Rough figures, taken from calculations and perturbed at random

* zinc-blende cadmium telluride, Zn diffusing interstitially, +2 charge state: approximate DFT-r2SCAN migration barrier in all three dimensions 1.13 eV
* hexagonal boron nitride, diffusion of the C_N-V_N complex, neutral: approximate DFT-r2SCAN migration barrier in all three dimensions 6.04 eV